Machine-learning estimates, not calculations

Formula & Theory & Remark & Work of separation W$_{sep}$ [J/m2] \\
\hline
I-42d ZnSnP2(110) on Cmcm Sr2Ta2O7(010) & ML-estimated r²SCAN+rVV10 & - & 0.8 \\
ScPt(110) [Pm-3m]/NiSi$_{2}$(110) [Fm-3m] & ML-estimated r²SCAN+rVV10 & - & 2.55 \\
NbSi$_{2}$(10-11) [P6$_{2}$22]/PdTe(10-11) [P6$_{3}$/mmc] & ML-estimated r²SCAN+rVV10 & - & 2.27 \\
Nb$_{2}$B$_{3}$(010) [Cmcm]/TmTl(110) [Pm-3m] & ML-estimated r²SCAN+rVV10 & - & 3.1 \\
Pm-3m CsBr(110) on F-43m BeS(110) & ML-estimated r²SCAN+rVV10 & - & 0.26 \\
InGaSb$_{2}$(100) [P-4m2] [zincblende (110)]/AgInO$_{2}$(01-12) [R-3m] & ML-estimated r²SCAN+rVV10 & - & 0.67 \\
P63/mmc Ti(10-10) on P4/mbm KAlF4(001) & ML-estimated r²SCAN+rVV10 & this method failed a lab check: work of separation & 0.43 \\
P-6m2 ZrTe(10-11) on I4/mcm Ta5Ge3(110) & ML-estimated r²SCAN+rVV10 & - & 3 \\
ThRh$_{3}$(110) [Pm-3m]/CsPbF$_{3}$(100) [Pm-3m] & ML-estimated r²SCAN+rVV10 & this method failed a lab check: work of separation & 1.7 \\
BaO-terminated cubic perovskite-structured BaZrO$_{3}$(001)/Sc(0001) interface & ML-estimated r²SCAN+rVV10 & this method failed a lab check: a work of adhesion's change between two substrates & 1.37 \\
Au(111) [Fm-3m]/DyH$_{2}$(110) [Fm-3m] & ML-estimated r²SCAN+rVV10 & - & 2.15 \\
RhTe(10-10) [P6$_{3}$/mmc]/MnGa(001) [P4/mmm] & ML-estimated r²SCAN+rVV10 & - & 2.76 \\
ZrSi$_{2}$(001) [Cmcm]/TiGa$_{3}$(112) [I4/mmm] & ML-estimated r²SCAN+rVV10 & - & 2.35 \\
K$_{3}$As(0001) [P6$_{3}$/mmc]/KAlF$_{4}$(102) [P4/mbm] & ML-estimated r²SCAN+rVV10 & - & 0.43 \\
Pd$_{3}$B(001) [Pnma]/Zn$_{2}$PN$_{3}$(100) [Cmc2$_{1}$] & ML-estimated r²SCAN+rVV10 & this method failed a lab check: work of separation & 1.89 \\
HfIr$_{3}$(110) [Pm-3m]/YSi$_{2}$(10-11) [P6/mmm] & ML-estimated r²SCAN+rVV10 & - & 4.36 \\